Predictions of a model fitted to DFT.

Task: estimate the ML-r²SCAN on a learned potential's paths result for S migration by the interstitial mechanism in Y3AsS2 (P-3m1) (path: the easiest).
Answer: Em 0.9 eV

Q: What does ML-r²SCAN on a learned potential's paths give for V_Te migration in AgCo2Te (P-3m1, #164) (path: the easiest)?
A: The Em is 1.1 eV.

Task: estimate the ML-r²SCAN+rVV10 on a learned potential's paths result for sulfur interstitial migration in ordered Hf0.5Zr0.5S3 (Pm, #6) (path: the easiest).
Answer: Em 0.6 eV

Task: estimate the ML-HSE06 on a learned potential's paths result for nickel interstitial migration in NiGa2O4 (nickel gallium oxide) (P6322, #182) (ion charge: 2, path: the easiest).
Answer: Em 0.9 eV

Q: What does ML-r²SCAN+rVV10 on a learned potential's paths give for V_Te migration in Bi2Te3 (dibismuth tritelluride) (R-3m, #166) (ion charge: -2, path: the easiest)?
A: The Em is 1.2 eV.

Task: estimate the ML-r²SCAN on a learned potential's paths result for V_Cu migration in CdCu2SiSSe3 (Cm, #8) (ion charge: 1, path: the easiest).
Answer: Em 0.8 eV

Q: What does ML-r²SCAN on a learned potential's paths give for tin interstitial migration in WSnN2 (P63mc, #186) (path: the easiest)?
A: The Em is 0.5 eV.

Q: What does ML-HSE06 on a learned potential's paths give for aluminum interstitial migration in ordered Ga0.5Al0.5N (P-4m2, #115) (ion charge: 3, path: the easiest)?
A: The Em is 1.9 eV.

Q: What does ML-HSE06 on a learned potential's paths give for V_Ca migration in Sc2CaSe4 (Pnma, #62) (ion charge: 2, path: the easiest)?
A: The Em is 0.9 eV.

Task: estimate the ML-HSE06 on a learned potential's paths result for Ba migration by the vacancy mechanism in BaSbO3 (R-3) (charge: 2, path: the easiest).
Answer: Em 2.0 eV

Task: estimate the ML-r²SCAN on a learned potential's paths result for magnesium interstitial migration in MgSiAs2 (magnesium silicon arsenide) (I-42d, #122) (ion charge: 2, path: the easiest).
Answer: Em 0.3 eV

Q: What does ML-r²SCAN on a learned potential's paths give for Ag migration by the vacancy mechanism in Ag2MnGeS4 (I-42m) (charge: 1, path: the easiest)?
A: The Em is 0.5 eV.

Q: What does ML-r²SCAN on a learned potential's paths give for V_Nd migration in Nd2Si2O7 (neodymium pyrosilicate) (P-1, #2) (ion charge: 3, path: the easiest)?
A: The Em is 2.9 eV.

Task: estimate the ML-r²SCAN+rVV10 on a learned potential's paths result for V_O migration in SiNi5Sb14O42 (P4/mbm, #127) (ion charge: -2, path: the easiest).
Answer: Em 1.4 eV

Task: estimate the ML-r²SCAN on a learned potential's paths result for silicon interstitial migration in NaZr2Si2 (C2/m, #12) (path: the easiest).
Answer: Em 1.2 eV

Q: What does ML-r²SCAN on a learned potential's paths give for iridium interstitial migration in IrSnAl2Ce3 (Pm, #6) (path: the easiest)?
A: The Em is 1.0 eV.

Q: What does ML-r²SCAN on a learned potential's paths give for carbon interstitial migration in SnNb3C (I41/a, #88) (path: the easiest)?
A: The Em is 1.3 eV.

Task: estimate the ML-r²SCAN on a learned potential's paths result for oxygen interstitial migration in La2BaO4 (Pnma, #62) (ion charge: -2, path: the easiest).
Answer: Em 0.8 eV

Task: estimate the ML-r²SCAN on a learned potential's paths result for V_O migration in In2TeO6 (indium tellurate) (Pnnm, #58) (ion charge: -2, path: the easiest).
Answer: Em 1.0 eV

Q: What does ML-r²SCAN on a learned potential's paths give for cobalt interstitial migration in Co3Si5 (P-4n2, #118) (path: the easiest)?
A: The Em is 1.2 eV.

Task: estimate the ML-r²SCAN on a learned potential's paths result for vanadium interstitial migration in VCrCa2O6 (P21/c, #14) (ion charge: 2, path: the easiest).
Answer: Em 1.5 eV

Task: estimate the ML-HSE06 on a learned potential's paths result for V_Gd migration in GdAlO3 (gadolinium orthoaluminate) (Pnma, #62) (ion charge: 3, path: the easiest).
Answer: Em 4.4 eV

Task: estimate the ML-r²SCAN on a learned potential's paths result for germanium interstitial migration in TiGe (Pnma, #62) (path: the easiest).
Answer: Em 0.4 eV

Task: estimate the ML-r²SCAN on a learned potential's paths result for silver interstitial migration in wurtz-stannite CdAg2SiS4 (ion charge: 1, path: the easiest).
Answer: Em 0.2 eV

Q: What does ML-r²SCAN+rVV10 on a learned potential's paths give for manganese interstitial migration in HfMn2S4 (P4122, #91) (ion charge: 2, path: the easiest)?
A: The Em is 0.7 eV.

Task: estimate the ML-r²SCAN on a learned potential's paths result for O migration by the vacancy mechanism in YMoO3 (Pnma) (charge: -2, path: the easiest).
Answer: Em 0.7 eV

Task: estimate the ML-r²SCAN on a learned potential's paths result for V_Ag migration in Ag3PdSr2 (Pmm2, #25) (path: the easiest).
Answer: Em 0.6 eV

Q: What does ML-r²SCAN on a learned potential's paths give for V_Ba migration in AgMg4Ba5 (P4/mmm, #123) (path: the easiest)?
A: The Em is 0.4 eV.

Q: What does ML-HSE06 on a learned potential's paths give for V_O migration in NbLi2KSi4O12 (C2, #5) (ion charge: -2, path: the easiest)?
A: The Em is 0.9 eV.

Task: estimate the ML-r²SCAN+U on a learned potential's paths result for V_B migration in BMoO4 (C2/c, #15) (ion charge: 3, path: the easiest).
Answer: Em 2.4 eV

Task: estimate the ML-HSE06 on a learned potential's paths result for V_S migration in CsNH2SO3 (caesium sulfamate) (P21/c, #14) (ion charge: 2, path: the easiest).
Answer: Em 1.3 eV